Estimates, from a fitted model

Columns: ML-estimated high-frequency relative permittivity; ML-estimated modulus of compression [GPa]; ML-estimated band-gap energy [electron volts]; ML-estimated low-frequency dielectric constant
Ir2SnS5 is 11 97 1.21 15
Ge0.93Sb0.07 is 20 66 0.54 20
Al0.88Ga0.12N is 4.3 205 5.58 9
nitrogen pentachloride (NCl5) is 3.5 7.8 3.31 4.1
Al0.02Ga0.98P [P-6m2] is 9 84 2.18 11
Ni0.21Cu0.79Al2O4 is 3.5 199 2.69 9
Gd2CaB2O7 is 3.4 137 6.40 13
Sr2ZnPN is 7.0 61 1.46 18
LiSiSbO5 is 3.0 106 5.30 10
LiTa0.2Nb0.8GeO5 is 3.8 85 4.02 20
BrF is 3.7 9.6 2.71 4.6
Mg0.056Hf0.0515Ti0.0045Al0.888N is 4.3 192 5.35 11
PbZr0.1Ti0.9O3 is 5.8 75 3.71 120
Te0.93Se0.07 is 25 20.4 0.40 43
K4MnF6 is 1.9 40.3 6.26 6.2
Al0.41La0.03Ga0.56S0.05N0.95 is 4.8 184 4.00 11
Pb1.83Co0.14Nb1.86O6.39 is 5.6 94 2.97 66
molybdenum dinitride (MoN2) [C2/m] is 14 269 1.46 17
YV0.4P0.6O4 is 3.5 138 4.08 10
CeB3Te6 [C2] is 9 28.4 1.04 14
Rb2TaF7 is 2.0 18.5 7.22 6.2
ReSO is 13 188 1.26 17
Hf0.83Y0.17O1.9 is 4.3 185 5.46 20
Mo2S3O12 is 3.6 19.3 2.93 9
ErCdSb is 13 60 0.59 21
Pb0.81Sn0.19S is 16 45.2 0.82 160
platinum triiodide (PtI3) is 9 18.6 0.98 7.7
BaBi2Te4 [Pnma] is 20 32.1 0.25 76
Ga2Sc2GeO8 is 3.7 172 5.16 15
Se0.9O0.1 is 7.8 14.7 1.93 11
SrMg2As4Al2 is 9 53 1.44 16
erbium trihydride (ErH3) is 6.9 90 2.55 16